README: all listed values are machine-learned estimates of what the stated method would give and should not be cited as calculations or measurements. Some random noise has been added.

Evaluating the work of separation after relaxation for the interface between Pd(111) and MoO₂(100) (tugarinovite type) containing 7.3e14 atoms/cm² of Cl (remark: not checked against measurements) with surrogate r2SCAN gives 0.4 J/m^2.
The surrogate r2SCAN separation energy per unit area (after relaxation, impurity kept on the side that minimizes the energy) for the Pd(111)/ZnO(11-20) (wurtzite type) junction incorporating 13.8 O atoms per square nanometre (remark: not checked against measurements) is 0.3 J/m^2.
Result for the Au(111)/TiSi₂(001) (C49 structure) stack with H at 6.7 atoms per nm² between the layers (remark: this method has passed no lab check, and failed one on pairs that react), surrogate r2SCAN+rVV10 level, relaxed adhesion energy (work per area to split the interface, minimized over which surface keeps the impurity): 1.7 J/m^2.
The entry for Bi(0001) on LaScO₃(010) (orthorhombic perovskite type) with a sheet density of 3.8e14 B atoms per cm² trapped beneath the film (remark: this method failed a lab check: a work of adhesion's change between two substrates) records the surrogate r2SCAN+rVV10 relaxed separation work as 1.03 J/m^2.
The surrogate r2SCAN+rVV10 value of the interfacial work of separation (both surfaces relaxed, impurity retained by the one that binds it more strongly) for Au(001) bonded to ScB₂(10-11) (aluminium diboride type) with 5.7e14 O atoms per square centimetre in between (remark: this method has passed no lab check, and failed one on pairs that react) is 1.04 J/m^2.
Based on surrogate r2SCAN, the relaxed interfacial work of separation for Pt₃Sn(111) bonded to S-terminated Ti₂SC(0001) (211 MAX type) with Cl at an areal density of 11.3 nm^-2 in between (remark: not checked against measurements) is estimated at about 0.2 J/m^2.
For a system consisting of the Sn(100)/Li₂O(111) (antifluorite type) stack with 10.2 O atoms per square nanometre between the layers (remark: not checked against measurements), the surrogate r2SCAN relaxed work of separation (impurity left on the energetically preferred surface) is 0.4 J/m^2.
Result for the NiAl(110)/VB(101) (CrB type) junction incorporating 8.9e14 atoms/cm² of N (remark: not checked against measurements), surrogate r2SCAN level, work of separation (relaxed, with the impurity staying on whichever surface gives the lower energy): 1.7 J/m^2.
At the surrogate r2SCAN level, the impurity-modified work of separation for Cu(001) bonded to VSi-terminated V₃Si(001) (A15 type) with 6.9e14 atoms/cm² of B in between (remark: not checked against measurements) is about 3.48 J/m^2.
Based on surrogate r2SCAN+rVV10, the work of separation for the Au(001)/IrSi(011) (MnP type) boundary decorated with 13.7 atoms of B per square nanometre (remark: this method has passed no lab check, and failed one on pairs that react) is estimated at about 2.04 J/m^2.
Method: surrogate r2SCAN+rVV10; property: work of separation after relaxation; structure: an overlayer of La(111) on VB(101) (CrB type) with 5.9 atoms of C per square nanometre at the buried interface (remark: this method has passed no lab check, and failed one on pairs that react); value: 2.89 J/m^2.
Within the surrogate r2SCAN+rVV10 approximation, the interfacial work of separation for a film of In(101) on TaN(110) (rock salt structure) with S at a coverage of 1.27 ML at the interface (remark: this method has passed no lab check, and failed one on pairs that react) takes the value 1.3 J/m^2.
Q: What is the surrogate r2SCAN+rVV10 relaxed interfacial work of separation for an overlayer of Ni(001) on PdCoO₂(01-12) (delafossite type) with Cr at 8.7 atoms per nm² at the buried interface (remark: this method has passed no lab check, and failed one on pairs that react)? A: 3.2 J/m^2.
System: a layer of W(110) on a substrate of Nb₂O₅(111) (B-type pentoxide type) with an amount of N equivalent to 1/4 ML sandwiched between them (remark: not checked against measurements); functional: surrogate r2SCAN; relaxed work of adhesion: 0.9 J/m^2.
Surrogate r2SCAN+rVV10 puts the work of separation for a layer of Au(001) on a substrate of Ta₂B(101) (CuAl2 type) with 3.1e14 N atoms per square centimetre sandwiched between them (remark: this method has passed no lab check, and failed one on pairs that react) at about 2.6 J/m^2.
For AgMg(110) on MoB(112) (α-MoB type) with H at a dose of 1.3e15 cm^-2 between them (remark: not checked against measurements), the relaxed separation work (lower of the values for leaving the impurity on the film or on the substrate) at the surrogate r2SCAN level of theory is 1.2 J/m^2.
Method: surrogate r2SCAN; property: film-substrate work of separation (including relaxation, with the impurity remaining on the surface where it is more stable); structure: the Cr(110)/Pd₂Si(11-21) (Fe2P type) boundary decorated with F at a coverage of 0.62 ML (remark: not checked against measurements); value: about 0.3 J/m^2.
Method: surrogate r2SCAN; property: work of separation (relaxed separated slabs minus the joined interface, per unit area, with the impurity on its preferred side); structure: the RuAl(110)-on-YF₃(111) (β-YF3 type) interface carrying 6.7e14 Mn atoms per square centimetre (remark: not checked against measurements); value: 1.05 J/m^2.
